Estimates, from a fitted model

Columns: ML-estimated highest Γ-point phonon frequency [cm⁻¹]; ML-estimated Debye temperature [K]; ML-estimated temperature of fusion [kelvin]
Li2CaGe3O8: 892, 450, 1400
Lu2O13P4: 1244, 420, 1500
As2F12Zn: 804, 235, 400
GaKO12V4: 1023, 373, 1200
cubic Cr2STi4 (Fd-3m): 430, 461, 1700
CaSb2Sr2: 169, 206, 1500
AgCuSi2: 397, 340, 900
cubic Hf6N6NaRb2Sr (Fm-3m): 614, 319, 2200
MnO8P2Sr: 1151, 468, 1300
Mg2As1.9P0.1O7: 1060, 537, 1400
O8Te2Ti: 902, 493, 1300
CdSiS3: 584, 263, 1200
B3K2O8Ta: 1373, 387, 1300
CsF6La: 497, 197, 750
cubic Cs2Ge6LiMnN6 (Fm-3m): 817, 315, 1100
FeLa3Na2O19Si6: 1083, 476, 1600